Values estimated by a neural network (not calculations)

an ML model of a dielectric-dependent hybrid + SOC run on junction between BiGaO3 and NaNbO3, coherently strained to (001)-oriented KTaO3 (remark: this method failed a lab check) finished: valence band lineup (first layer measured from the second layer) = 0.7 eV